Surrogate-model predictions

I4/mmm La2O2Te(102) on P-3m1 CaZn2P2(10-11) was studied in surrogate r2SCAN+rVV10, where its ideal work of separation equals 0.68 J m-2.

I41md NbP(101) on I4/mcm BaTe2(101) was studied in surrogate r2SCAN+rVV10 (remark: this method failed a lab check: work of separation), where its ideal work of separation equals 1.69 J m-2.

Within surrogate r2SCAN+rVV10, cubic GaSb(100) on an orthorhombic RuAs2(101) substrate is found to have an ideal work of separation of 1.82 J m-2.

Cmcm ZrSi(001) on Pm-3m ZrIr3(100) was studied in surrogate r2SCAN+rVV10, where its ideal work of separation equals 5.2 J m-2.

orthorhombic PtSi(101) on a trigonal HfTe2(0001) substrate was studied in surrogate r2SCAN+rVV10, where its ideal work of separation equals 0.66 J m-2.

Within surrogate r2SCAN+rVV10, rhombohedral PtCoO2(0001) on a cubic PbS(100) substrate (remark: this method failed a lab check: work of separation) is found to have an ideal work of separation of 3.13 J m-2.

Within surrogate r2SCAN+rVV10, rhombohedral Ba3W2O9(01-12) on a cubic Ca2Nb2O7(110) substrate is found to have an ideal work of separation of 0.98 J m-2.

cubic Fe(110) on an orthorhombic PdSi(011) substrate was studied in surrogate r2SCAN+rVV10, where its ideal work of separation equals 3.34 J m-2.

Within surrogate r2SCAN+rVV10, tetragonal Nb4N5(100) on an orthorhombic WTe2(001) substrate is found to have an ideal work of separation of 0.86 J m-2.

Within surrogate r2SCAN+rVV10, trigonal Si3N4(10-10) on a tetragonal ZnF2(100) substrate is found to have an ideal work of separation of 3.41 J m-2.

hexagonal Zr(10-10) on an orthorhombic Ge2ON2(110) substrate was studied in surrogate r2SCAN+rVV10 (remark: this method failed a lab check: work of separation), where its ideal work of separation equals 3.75 J m-2.

Within surrogate r2SCAN+rVV10, trigonal SrZn2P2(0001) on a cubic CuI(111)B substrate is found to have an ideal work of separation of 0.64 J m-2.